# ML estimates for possibly hypothetical materials (not simulated directly)

According to ML-HSE, glassy Si–La–Al–O–N (16.9 at.% Si, 13 at.% La, 8.4 at.% Al, 53 at.% O and 8.6 at.% N) (remark: a learned potential made the glass) has an estimated gap with tail states of 4.66 eV.
At the ML-r²SCAN level, glassy Si–Al–O–N (22.8 at.% Si, 14 at.% Al, 56.2 at.% O and 6.9 at.% N) (remark: a learned potential made the glass) shows an estimated gap with tail states of 3.98 eV.
At the ML-r2SCAN+D3 level, amorphous As19Si9S44Te28 (remark: a learned potential made the glass) shows an estimated gap without tail states of 1.50 eV.
According to ML-HSE, glassy Si–Sr–Al–O (19.6 at.% Si, 15.3 at.% Sr, 4.3 at.% Al and 60.9 at.% O) (remark: a learned potential made the glass) has an estimated gap with tail states of 5.36 eV.
According to ML-HSE, amorphous Si53Al36Y11 oxynitride with 39% N (remark: a learned potential made the glass) has an estimated gap with tail states of 4.38 eV.
According to ML-HSE, amorphous Al56Si44 oxynitride with 18% N (remark: a learned potential made the glass) has an estimated gap with tail states of 4.59 eV.
At the ML-HSE level, glassy Ge–Mg–Sc–O (24 at.% Ge, 8.5 at.% Mg, 4.4 at.% Sc and 63.1 at.% O) (remark: a learned potential made the glass) shows an estimated gap with tail states of 4.64 eV.
According to ML-HSE, glassy GeSiSbSe (atomic ratio Ge:Si:Sb:Se = 11:10:26:53) (remark: a learned potential made the glass) has an estimated gap without tail states of 1.90 eV.
At the ML-HSE level, amorphous Si68Y27La5 oxide (remark: a learned potential made the glass) shows an estimated gap with tail states of 5.84 eV.
According to ML-HSE, glassy Mg–Si–O (24 at.% Mg, 17.4 at.% Si and 58.7 at.% O) (remark: a learned potential made the glass) has an estimated gap with tail states of 5.28 eV.
At the ML-r2SCAN+D3 level, glassy GaGeSeS (atomic ratio Ga:Ge:Se:S = 4:44:26:26) (remark: a learned potential made the glass) shows an estimated gap without tail states of 1.63 eV.
At the ML-HSE level, glassy GaSe<sub>3</sub> (remark: a learned potential made the glass) shows an estimated gap without tail states of 1.89 eV.
At the ML-r²SCAN level, glassy Al–Si–Ta–O–N (21.9 at.% Al, 15.8 at.% Si, 2.8 at.% Ta, 35.7 at.% O and 23.8 at.% N) (remark: a learned potential made the glass) shows an estimated gap with tail states of 2.98 eV.
At the ML-r2SCAN+D3 level, glassy AsSbSe (atomic ratio As:Sb:Se = 14:48:38) (remark: a learned potential made the glass) shows an estimated gap without tail states of 1.15 eV.
According to ML-HSE, amorphous Ge69Ta31 oxynitride with 40% N (remark: a learned potential made the glass) has an estimated gap with tail states of 3.23 eV.
At the ML-HSE level, amorphous Al46Sb38Y16 oxynitride with 11% N (remark: a learned potential made the glass) shows an estimated gap with tail states of 3.62 eV.
According to ML-HSE, amorphous As7Ge6Te87 (remark: a learned potential made the glass) has an estimated gap without tail states of 1.17 eV.
According to ML-r²SCAN, amorphous Ge58Y42 oxide (remark: a learned potential made the glass) has an estimated gap with tail states of 3.86 eV.
At the ML-HSE level, glassy Si–Sr–O (22.2 at.% Si, 16.7 at.% Sr and 61.1 at.% O) (remark: a learned potential made the glass) shows an estimated gap with tail states of 5.35 eV.
At the ML-HSE level, amorphous Si57La43 oxide (remark: a learned potential made the glass) shows an estimated gap with tail states of 5.78 eV.
According to ML-HSE, glassy La–Si–Ti–O–N (21.3 at.% La, 14.6 at.% Si, 3.6 at.% Ti, 44.8 at.% O and 15.7 at.% N) (remark: a learned potential made the glass) has an estimated gap with tail states of 3.87 eV.
At the ML-r2SCAN+D3 level, glassy GeSiAsTeSe (atomic ratio Ge:Si:As:Te:Se = 14:10:18:47:11) (remark: a learned potential made the glass) shows an estimated gap without tail states of 1.16 eV.
At the ML-r²SCAN level, glassy Al–Si–Y–O (18.7 at.% Al, 13.4 at.% Si, 5.2 at.% Y and 62.7 at.% O) (remark: a learned potential made the glass) shows an estimated gap with tail states of 4.49 eV.
According to ML-r²SCAN, glassy Si–Mg–Sr–O (25.1 at.% Si, 9.4 at.% Mg, 3 at.% Sr and 62.5 at.% O) (remark: a learned potential made the glass) has an estimated gap with tail states of 4.39 eV.
According to ML-r²SCAN, amorphous Mg92Y8 oxynitride with 24% N (remark: a learned potential made the glass) has an estimated gap with tail states of 2.22 eV.
At the ML-r2SCAN+D3 level, glassy GeSiTe (atomic ratio Ge:Si:Te = 3:20:77) (remark: a learned potential made the glass) shows an estimated gap without tail states of 1.15 eV.
According to ML-HSE, glassy GeAsTe (atomic ratio Ge:As:Te = 7:20:73) (remark: a learned potential made the glass) has an estimated gap without tail states of 1.27 eV.
According to ML-HSE, amorphous Ge19Sb20Se49S12 (remark: a learned potential made the glass) has an estimated gap without tail states of 2.21 eV.
At the ML-HSE level, amorphous Al50Si37Y13 oxide (remark: a learned potential made the glass) shows an estimated gap with tail states of 5.61 eV.
According to ML-r²SCAN, glassy La–Mg–Si–O (16.6 at.% La, 12.9 at.% Mg, 10.9 at.% Si and 59.6 at.% O) (remark: a learned potential made the glass) has an estimated gap with tail states of 4.23 eV.
At the ML-HSE level, glassy GeAs (atomic ratio Ge:As = 35:65) (remark: a learned potential made the glass) shows an estimated gap without tail states of 1.61 eV.
At the ML-r2SCAN+D3 level, amorphous Ge19S76Ga5 (remark: a learned potential made the glass) shows an estimated gap without tail states of 2.18 eV.